A fitted model's guesses for real and hypothetical materials (not simulated directly).

When ZrIr$_{3}$ on 4H-SiC (000$\bar{1}$) is calculated with ML-DFT-r2SCAN, the specific interface energy γ$_{i}$ is 1.22 J m-2.
When a S vacancy in CdS in Fm$\bar{3}$m is calculated with ML-r²SCAN with HSE06 band edges (remark: further charges may be stable), the E(+/0) - E$_{VBM}$ is 1.19 eV.